Surrogate-model predictions

Within ML-estimated r2SCAN+rVV10, a film of V (110) on Zr-terminated orthorhombic perovskite-structured SrZrO3 (101) (remark: this method failed a lab check: a work of adhesion's change between two substrates) is found to have a work of interfacial separation per unit area of 2.2 J/m2.
Within ML-estimated r2SCAN+rVV10, a Ti2AlC (0001) (P6_3/mmc)/Nd2O2Te (103) (I4/mmm) stack (remark: this method failed a lab check: work of separation) is found to have an interface separation energy of 2.1 J/m2.
Within ML-estimated r2SCAN+rVV10, a La (100) (Fm-3m)/ZnS (100) (F-43m) stack (remark: this method failed a lab check: work of separation) is found to have an interface separation energy of 2.9 J/m2.
a Ti8C5 (0001) (R-3m)/Ag (111) (Fm-3m) stack was studied in ML-estimated r2SCAN+rVV10, where its interface separation energy equals 3.3 J/m2.
a KrF2 (101) (I4/mmm)/LiOH (001) (P4/nmm) stack was studied in ML-estimated r2SCAN+rVV10, where its interface separation energy equals 0.2 J/m2.
Within ML-estimated r2SCAN+rVV10, a HoN (100) (Fm-3m)/BeTe (110) (F-43m) stack is found to have an interface separation energy of 0.5 J/m2.
Within ML-estimated r2SCAN+rVV10, a Lu2WO6 (001) (P2/c)/CuAlS2 (110) (I-42d) stack is found to have an interface separation energy of 1.8 J/m2.
a LaCd (110) (Pm-3m)/Ir2Si (010) (Pnma) stack was studied in ML-estimated r2SCAN+rVV10, where its interface separation energy equals 3.4 J/m2.
Within ML-estimated r2SCAN+rVV10, an YZn (111) (Pm-3m)/Ra (110) (Im-3m) stack is found to have an interface separation energy of 1.3 J/m2.
a LiZn (110) (Fd-3m)/IrO2 (110) (P4_2/mnm) stack was studied in ML-estimated r2SCAN+rVV10, where its interface separation energy equals 3.2 J/m2.
a TiB2 (10-12) (P6/mmm)/TiW (100) (Fd-3m) [bcc (100)] stack was studied in ML-estimated r2SCAN+rVV10, where its interface separation energy equals 5.2 J/m2.
a film of Cu (001) on ilmenite-structured ZnTiO3 (0001) was studied in ML-estimated r2SCAN+rVV10 (remark: this method failed a lab check: a work of adhesion's change between two substrates), where its work of interfacial separation per unit area equals 1.3 J/m2.
I4/mmm WSi2(110) on P-6m2 MoC(11-20) was studied in ML-estimated r2SCAN+rVV10, where its interface separation energy equals 3.8 J/m2.
Within ML-estimated r2SCAN+rVV10, a ZrB2 (0001) (P6/mmm)/CdSe (0001)A (P6_3mc) stack (remark: this method failed a lab check: work of separation) is found to have an interface separation energy of 2.9 J/m2.
Pbam Ti9Se2(010) on Fmmm Cs2P3(001) was studied in ML-estimated r2SCAN+rVV10 (remark: this method failed a lab check: work of separation), where its interface separation energy equals 0.4 J/m2.
a ZrAl3 (101) (I4/mmm)/AlAs (110) (F-43m) stack was studied in ML-estimated r2SCAN+rVV10 (remark: this method failed a lab check: work of separation), where its interface separation energy equals 1.7 J/m2.